Estimates, from a fitted model

Each compound, then its ML-estimated photoelectric work function [electron volts]
GeHf₂S₆ | 5.7
Tb₀.₀₅Sm₀.₉₅ | 2.8
Ga₃Sn | 4.2
CoGe2 | 4.8
SH₅N₂SnBr₃ | 5.0
Ge₀.₈O₂Zr₀.₂ | 5.8
Zr3S4 | 3.7
Si0.7P0.3 | 4.7
AgBi(PO₃)₂ | 5.3
Al₂Ag₂Au₂S₃Cl₈ | 5.7
TlBi₀.₃Sb₀.₇Te₂ [R-3m, no. 166] | 4.8
La₄Si₃ | 3.1
Sn₀.₂Sb₀.₈C₀.₉₃ | 4.6
Mg₂C | 3.8
Zn₂Pb₂S₃O₁₂ | 5.3
AlMo₂ | 4.5
ZnSn(SeCN)₄ | 5.2
Rb₃P | 2.0
Mo4PO8 | 4.8
ZrS0.67Se1.33 | 5.3
Sr₆Ga₆Se₁₁S₄ | 4.7
BaSr₃O [Pm-3m, no. 221] | 2.6
Ba₂YGaS₅ | 4.5
TlBi₀.₁₅Sb₀.₈₅Te₂ | 4.8
La0.7Sr0.3B6 | 2.5
Rb2ErAu | 2.1
EuGe₆ | 4.1
Rh₀.₉₄Ir₀.₀₆ | 5.3
Cd2Ge | 4.3
Re₀.₄₉W₀.₅₁C [Fm-3m, no. 225] | 4.9
GeNdTe | 4.4
SiRh2 [I4/mmm] | 4.7